Estimates, from a fitted model

# ML-estimated Poisson ratio; ML-estimated indentation hardness [GPa]
K3ErCdC4O6 is 0.30 2.93
Mo3W2C7 (molybdenum tungsten carbide) is 0.21 22.1
Cr-Pt compound CrPt2 is 0.28 3.25
Ti3Si0.3Ge0.7C2 is 0.20 3.06
CaFe6H2O11 is 0.31 7.8
Na1.96Li0.04O (sodium lithium oxide) is 0.23 2.05
SiC0.867In0.15Ge0.019 is 0.19 20.2
MnAs2Ge is 0.30 3.87
Fe-Pt-Bi compound FePt2Bi (No. 225) is 0.39 2.54
Nd3SbO7 is 0.27 9.0
Sm3Cr5Fe4O18 (samarium chromium iron oxide) is 0.29 12.2
NaSeAu is 0.33 0.82
Ta-W compound TaW2 (No. 227) is 0.32 9.8
Rb3Ta11H9N3 (No. 14) is 0.27 6.5
Zr-Pt compound Zr3Pt is 0.36 5.1
Cs3LaF6 (cesium lanthanum fluoride) is 0.33 1.22